Output of a DFT surrogate for known or invented materials (not calculations).

K2Na2Sr2Hg2SnSbAs2 (Pm) by ML-r2SCAN meta-GGA => cohesive energy of the solid 2.36 eV/atom
TaZn<sub>3</sub>La<sub>3</sub>Ba<sub>5</sub>O<sub>15</sub> (P6<sub>3</sub>mc) by ML-r2SCAN meta-GGA => estimated minimum direct band gap 3.59 eV